Surrogate-model predictions

Sr(001)/YVO4(110)
functional: ML-predicted r2SCAN+rVV10
remark: this method failed a lab check: a work of adhesion's change between two substrates
work of separation: 1.08 J/m²

cubic RuAl(111) on a tetragonal Hf3Si2(110) substrate
functional: ML-predicted r2SCAN+rVV10
work of separation: 5.63 J/m²

RuAl(110)/TiSi-terminated Ti5Si3(10−11)
functional: ML-predicted r2SCAN+rVV10
remark: this method has passed no lab check, and failed one on pairs that react
work of separation: 3.67 J/m²

Fm-3m GeTe(110) on Fm-3m SnF3(111)
functional: ML-predicted r2SCAN+rVV10
work of separation: 0.22 J/m²

P-62m TaN(11-20) on F-43m InAs(100)
functional: ML-predicted r2SCAN+rVV10
remark: this method failed a lab check: work of separation
work of separation: 0.83 J/m²

Fm-3m Rh(111) on Imma Ca3GeO(121)
functional: ML-predicted r2SCAN+rVV10
remark: this method failed a lab check: work of separation
work of separation: 1.88 J/m²

cubic Co2FeGa(100) on a cubic Si(110) substrate
functional: ML-predicted r2SCAN+rVV10
remark: this method failed a lab check: work of separation
work of separation: 3.89 J/m²

tetragonal Co2B(101) on a cubic NiSi2(111) substrate
functional: ML-predicted r2SCAN+rVV10
work of separation: 4.04 J/m²

tetragonal CrO2(110) on a rhombohedral CuGaO2(01-12) substrate
functional: ML-predicted r2SCAN+rVV10
remark: this method failed a lab check: work of separation
work of separation: 1.45 J/m²

tetragonal In(001) on a trigonal Ti3O(10-10) substrate
functional: ML-predicted r2SCAN+rVV10
work of separation: 2.55 J/m²

Pt(111)/TaN-terminated Ta2N(10−11)
functional: ML-predicted r2SCAN+rVV10
remark: this method has passed no lab check, and failed one on pairs that react
work of separation: 3.88 J/m²

cubic Ag(110) on a cubic HfIr3(110) substrate
functional: ML-predicted r2SCAN+rVV10
work of separation: 3.86 J/m²